Estimates from a network trained on simulations for materials that may not exist (not first-principles results)

With ML-DFT-r2SCAN, we obtain for NbCo7 (space group Fm-3m) an imaginary dielectric function ε_2 (interband only) at 3 eV of 22.6.
With ML-DFT-r2SCAN, we obtain for ZrMnAl5CrNiAu13 (space group F-43m) a reflectivity at 450 nm of 56.4 %.
With ML-DFT-r2SCAN, we obtain for Sr3Mn2In7Ga3Co (space group Amm2) an unscreened Drude plasma frequency ħω_p of 2.72 eV.
With ML-DFT-r2SCAN, we obtain for Mg3Zn5Pt2O5 (space group P-4m2) an rms Fermi velocity ⟨v_F²⟩^(1/2) of 8.1 ×10⁵ m/s.
With ML-DFT-r2SCAN, we obtain for Hf2N3W2 (space group C2/m) a real permittivity ε′ at 633 nm of 6.9.
Calculations on Sc3IrZn2 (space group P4/mmm) with ML-DFT-r2SCAN yield a cell volume per atom of 17.8 A^3/atom.
With ML-r2SCAN+rVV10, we obtain for La4Bi2PO (space group Imma) an energy width ΔE of the hyperbolic window of 0.000 eV.
Calculations on an InAlN (18.75% In)/AlGaN (87.5% Al) heterostructure, strained to AlN (0001) with ML-HSE06 + spin-orbit coupling yield a predicted band gap of Al0.875Ga0.125N of 5.43 eV.
With ML-r2SCAN with HSE06 band edges, we obtain for the Sc2Sb–Ge(110) interface (remark: this method failed a lab check) an E_F − E_v at the interface of 0.16 eV.
Calculations on Sr5FeMo4Zn15 (space group C2/m) with ML-DFT-r2SCAN yield an E_coh of 2.43 eV atom⁻¹.
Calculations on KI(100) [Fm-3m] deposited on SrTiO3(100) [Pm-3m] with ML-r2SCAN+rVV10 yield an interface dipole of 0.14 eV.
With ML-DFT-r2SCAN, we obtain for SrIr2GeSi (space group P4/nmm) an imaginary dielectric function ε_2 (interband only) at 1.5 eV of 23.6.